{"formula": "Mg4Mn3S6O", "sg": "#2", "xc": "ML-optB86b-vdW", "total magnetic moment per atom [μ_B/atom]": 0.000}
{"formula": "BiScTe3", "sg": "R3c", "xc": "ML-r2SCAN shifted to the HSE06 gap with spin–orbit coupling", "index of refraction n for 589 nm light": 4.37}
{"formula": "CdN4H8Cl2", "sg": "#44", "xc": "ML-r2SCAN+rVV10", "ΔE to next CB [eV]": 1.67}
{"formula": "Pd5Au", "sg": "#65", "xc": "ML-DFT (r2SCAN)", "average imaginary part of the interband relative permittivity (800–2500 nm)": 42.3}
{"formula": "GaSb–GaAs1−xSbx (x = 0.4375) heterointerface, (001) orientation, at the in-plane lattice constant of InP", "xc": "ML-HSE06 with spin–orbit coupling", "estimated band gap of GaAs0.5625Sb0.4375 [eV]": 0.68}
{"formula": "Y4AuAsIr2", "sg": "#10", "xc": "ML-r2SCAN+rVV10", "cell volume per atom [A^3/atom]": 22.3}
{"formula": "ReB26N27", "sg": "#8", "xc": "ML-hybrid DFT (HSE06)", "R (below E_g)": 0.105}
{"formula": "Au2TiTa2Se4", "sg": "#156", "xc": "ML-r2SCAN+rVV10", "ρλ product along the best axis [×10⁻¹⁶ Ω m²]": 28.1}